Surrogate-model predictions for possibly hypothetical materials (not calculations):

crystal, space group, method, remark, result
amorphous SiO2/HfO2 with an oxide layer of 75% Zr and 25% Ba, -, ML-r²SCAN, a learned potential made the glass; this method failed a lab check; the HfO2 is largely crystalline, threshold shift -0.530 V
tetragonal C3 La18 N17 Sn2, "P4/mmm, #123", ML-GGA-PBEsol, -, shear modulus 58 GPa